InxAl1−xAs (x = 0.375)/InAs1−xPx (x = 0.625) heterojunction, pseudomorphic on GaAs(001) | ML-HSE06 + SOC (remark: this method failed a lab check) | hole barrier from the first layer into the second: -0.2 eV